the Ca2Pd2Zn(001) surface (Immm, no. 71) was studied in ML-DFT (r2SCAN), where its energy of nitrogen adsorption with the regularized-restored SCAN (r²SCAN) functional equals 0.25 eV. Within an ML model of the study of adsorption in HSE06+D4 (starting from r2SCAN+rVV10's structures), the LiAu3Ga3(11-26) surface (R-3, no. 148) is found to have an adsorption energy of hydrogen from HSE06 with the D4 dispersion correction of -0.11 eV. the Sc2Al3Zn3Fe(100) surface (P-42_1m, no. 113) was studied in ML-BEEF-vdW, on RPBE's structures, where its O adsorption energy (BEEF-vdW) equals -2.39 eV. the ordered Hf1.5Zr0.5Ge(0001) surface (R-3m, no. 166) was studied in ML-RPBE, where its ΔE_H (RPBE) equals -1.18 eV. the Fe4Mo3O15(11-23) surface (R3, no. 146) was studied in ML-DFT (r2SCAN), where its r²SCAN adsorption energy of OH equals 1.52 eV. Within an ML model of the study of adsorption in HSE06 (starting from r2SCAN's structures), the ordered Co5Ge1.5Si1.5(10-10) surface (P-62m, no. 189) is found to have a HSE06 adsorption energy of CO of -1.93 eV. Within ML-RPBE, the Nb5CuIn3(10-10) surface (P6_3/mcm, no. 193) is found to have a ΔE_OH* (RPBE) of -1.44 eV. Within an ML model of the study of adsorption in HSE06 (starting from r2SCAN's structures), the LaVRe(301) surface (Imma, no. 74) is found to have a HSE06 adsorption energy of CO of -3.17 eV. the Mn4AlB5(131) surface (Cmcm, no. 63) was studied in ML-RPBE, where its ΔE_S (RPBE) equals -1.60 eV. Within ML-BEEF-vdW, on RPBE's structures, the V12PtSn3(001) surface (Pmmm, no. 47) is found to have an OH adsorption energy (BEEF-vdW) of -1.86 eV. Within ML-RPBE, the (0001) surface of Mn4V6Ru5 (R-3m) is found to have a ΔE_CO* (RPBE) of -1.71 eV. the CrCu2O2(110) surface (Imma, no. 74) was studied in ML-DFT (r2SCAN), where its r²SCAN adsorption energy of CO equals -1.25 eV. Within ML-DFT (r2SCAN), the (001) surface of K2Li6V8BC13S16 (P1) is found to have an energy of hydrogen adsorption with the regularized-restored SCAN (r²SCAN) functional of 0.01 eV. Within ML-RPBE, the (114) surface of Ti3Au2Al4 (I4/mmm) is found to have a ΔE_N (RPBE) of -1.94 eV. Within ML-DFT (r2SCAN), the (100) surface of Rb5(CN2)3 (Im-3m) is found to have an energy of hydrogen adsorption with the regularized-restored SCAN (r²SCAN) functional of -1.57 eV. Within ML-RPBE, the MnAl4Co3ReB2W(411) surface (Imm2, no. 44) is found to have a ΔE_OOH* (RPBE) of 2.55 eV.